Neural-network predictions.

Calculations on the tetragonal MgF₂(110)/orthorhombic SrZnO₂(001) heterojunction, fit 2 with ML-r2SCAN+rVV10 with HSE06 band edges yield a valence band offset ΔEv (positive if lower in SrZnO₂) of -3.70 eV. Calculations on rhombohedral Mg₂Ta₂Ir₃ in R3̄m, No. 166 with ML-DFT (r2SCAN) yield a plasma energy of 3.57 eV. Calculations on In₀.₇₅Ga₀.₂₅As₀.₈₁₂₅Sb₀.₁₈₇₅/GaAsSb (Sb content 93.75%), coherently strained to (001)-oriented In₀.₁₂₅Al₀.₈₇₅Sb with ML-HSE06 + SOC (remark: this method failed a lab check) yield a valence band offset ΔEv (positive if lower in GaAs₀.₀₆₂₅Sb₀.₉₃₇₅) of -0.32 eV. Calculations on CuPd(110)/GaPO₄(011̄2) with ML-r2SCAN+rVV10 with HSE06 band edges yield a barrier height ΦBn of 2.72 eV. Calculations on a-ZrYLuAlOxNy (Zr:Y:Lu:Al = 40:32:24:4, O:N = 68:32) with ML-r2SCAN+rVV10 (remark: a learned potential made the glass) yield a ΔEf of -3.04 eV per atom. Calculations on BaPdCuGa2 in P4/nmm with ML-DFT (r2SCAN) yield a plasma energy of 4.47 eV. Calculations on triclinic Mg₄Al₂Co₃Ni₂O₁₂ in P1̄, No. 2 with ML-r2SCAN+U yield a K0 of 189 GPa. With ML-DFT (r2SCAN), we obtain for rhombohedral Sn₅Te₂₈W₁₈ (0001) in R3̄m, No. 166 a work function φ of 4.79 eV.